Predictions of a model fitted to DFT for materials that may not exist (not first-principles results)

Calculations on Cd4MgSe5 (R3m) with ML-DFT-r2SCAN yield a shear modulus of 15 GPa.

With ML-r²SCAN with HSE06 band edges, we obtain for Al on Sn's site in Cu6SnWSe8 (F-43m) (remark: further charges may be stable) a transition level above valence band (0/-1) of 0.1 eV.

Calculations on a film of tetragonal LaOF(100) on rhombohedral SrNiF6(11-20) with ML-r²SCAN+rVV10 (remark: this method failed a lab check) yield a work of separation of 0.8 J/m².

Calculations on Re2OsC (P63mc) with ML-DFT-HSE06 yield an estimated band gap of 0.0 eV.

With ML-DFT-r2SCAN, we obtain for the (210) surface plane of Mg6IrSn (Pm-3) a surface energy of 0.9 J/m².

Calculations on ScGa on CdZnTe2(001) with ML-DFT-r2SCAN yield an interface energy of -0.3 J/m².

With ML-r²SCAN+rVV10, we obtain for a film of orthorhombic Ge2ON2(110) on cubic FeCo(110) (remark: this method failed a lab check) a work of separation of 2.6 J/m².

With ML-DFT-r2SCAN, we obtain for the GaP(110)/Cr3Si interface an interface energy of 1.9 J/m².

With an ML model of a learned potential, we obtain for amorphous Al51Si36Ta13 oxynitride with 14% N a density of 3.5 g/cm³.

Calculations on tetragonal YPO4(100) grown on hexagonal MoS2(0001) with ML-r²SCAN+rVV10 with HSE06 band edges yield a valence offset (film less substrate) of -3.0 eV.

Calculations on the neutral V_Sb defect in Al3Ge2Sb3 (R3m) (Sb-rich) with ML-DFT-r2SCAN yield a formation energy of 3.2 eV.

With ML-HSE06 on a learned potential's paths, we obtain for La migration by the interstitial mechanism in La5W2O12 (C2/m) (charge: 2, path: the easiest) a migration barrier of 1.9 eV.